Machine-learning estimates, not calculations

{"compound": "Zr₂InN(0001) deposited on SrHg(100)", "method": "estimated r2SCAN+rVV10", "ideal work of separation [J/m²]": 2.52}